Estimated by a model fitted to DFT

We ran ML-predicted r²SCAN+rVV10 on CuAu (001) [P4/mmm] on Pd<sub>4</sub>Se (100) [P-42<sub>1</sub>c] and found that its ideal work of separation is 3.89 J/m². We ran ML-predicted r²SCAN+rVV10 on P6/mmm YSi2(10-10) on Cmc21 BaZnF4(010) (remark: this method failed a lab check: work of separation) and found that its ideal work of separation is 0.43 J/m². We ran ML-predicted r²SCAN+rVV10 on Zr<sub>2</sub>Si (101) [I4/mcm] on TiC (100) [Fm-3m] and found that its ideal work of separation is 2.49 J/m². We ran ML-predicted r²SCAN+rVV10 on TiB (101) [Pnma] on Fe (110) [Im-3m] and found that its ideal work of separation is 4.49 J/m². We ran ML-predicted r²SCAN+rVV10 on RuO<sub>2</sub> (100) [P4<sub>2</sub>/mnm] on La<sub>2</sub>GeI<sub>2</sub> (0001) [R-3m] (remark: this method failed a lab check: work of separation) and found that its ideal work of separation is 0.28 J/m². We ran ML-predicted r²SCAN+rVV10 on PtSi (101) [Pnma] on Ta<sub>3</sub>B<sub>2</sub> (100) [P4/mbm] and found that its ideal work of separation is 3.92 J/m². We ran ML-predicted r²SCAN+rVV10 on Fe (110) [Im-3m] on GeF<sub>2</sub> (101) [P2<sub>1</sub>2<sub>1</sub>2<sub>1</sub>] (remark: this method failed a lab check: work of separation) and found that its ideal work of separation is 1.48 J/m². We ran ML-predicted r²SCAN+rVV10 on Pt3Sn(111) on Pb-ended PbTiO3(100) (tetragonal perovskite structure) (remark: this method failed a lab check: a work of adhesion's change between two substrates) and found that its ideal work of separation is 0.85 J/m². When IrGe (011) [Pnma] on Gd<sub>2</sub>BiO<sub>2</sub> (001) [I4/mmm] is calculated with ML-predicted r²SCAN+rVV10, the ideal work of separation is 2.71 J/m². When Hf (0001) deposited on rutile-type GeO<sub>2</sub> (110) is calculated with ML-predicted r²SCAN+rVV10 (remark: this method failed a lab check: a work of adhesion's change between two substrates), the ideal work of separation is 3.16 J/m². When P4/mbm Nb3B2(100) on Pnnm PtGe2(101) is calculated with ML-predicted r²SCAN+rVV10, the ideal work of separation is 3.73 J/m². When Cmcm Gd3NbO7(010) on Pmc21 AlGaN2(100) [wurtzite (11-20)] is calculated with ML-predicted r²SCAN+rVV10, the ideal work of separation is 1.53 J/m². We ran ML-predicted r²SCAN+rVV10 on Sn (100) [I4<sub>1</sub>/amd] on Y<sub>3</sub>Ge<sub>4</sub> (001) [Cmcm] and found that its ideal work of separation is 1.37 J/m². When Pt (111) deposited on WO<sub>3</sub> (−101) is calculated with ML-predicted r²SCAN+rVV10 (remark: this method failed a lab check: a work of adhesion's change between two substrates), the ideal work of separation is 0.53 J/m². We ran ML-predicted r²SCAN+rVV10 on YB<sub>12</sub> (110) [Fm-3m] on NiSi<sub>2</sub> (110) [Fm-3m] and found that its ideal work of separation is 3.33 J/m². We ran ML-predicted r²SCAN+rVV10 on P-3m1 Ta2C(0001) on R-3m Sr3P2O8(0001) (remark: this method failed a lab check: work of separation) and found that its ideal work of separation is 0.42 J/m². We ran ML-predicted r²SCAN+rVV10 on LaSe (100) [Fm-3m] on YGe (111) [Cmcm] and found that its ideal work of separation is 1.03 J/m². We ran ML-predicted r²SCAN+rVV10 on Tc (0001) [P6<sub>3</sub>/mmc] on LaSe (100) [Fm-3m] and found that its ideal work of separation is 2.06 J/m². We ran ML-predicted r²SCAN+rVV10 on ZrB<sub>2</sub> (10-11) [P6/mmm] on Gd<sub>2</sub>BiO<sub>2</sub> (101) [I4/mmm] and found that its ideal work of separation is 1.61 J/m². We ran ML-predicted r²SCAN+rVV10 on ZrRu (110) [Pm-3m] on ScPt (111) [Pm-3m] and found that its ideal work of separation is 3.4 J/m². We ran ML-predicted r²SCAN+rVV10 on Cmcm ScSi(010) on Pm-3m VIr3(111) and found that its ideal work of separation is 3.52 J/m². We ran ML-predicted r²SCAN+rVV10 on Co (111) [Fm-3m] on Nb<sub>3</sub>Si<sub>2</sub> (111) [P4/mbm] and found that its ideal work of separation is 3.89 J/m². When TaRu (101) [P4/mmm] on ZrRh<sub>3</sub> (110) [Pm-3m] is calculated with ML-predicted r²SCAN+rVV10, the ideal work of separation is 4.89 J/m². When OsSb<sub>2</sub> (110) [Pnnm] on InGaO<sub>3</sub> (0001) [P6<sub>3</sub>/mmc] is calculated with ML-predicted r²SCAN+rVV10, the ideal work of separation is 1.01 J/m².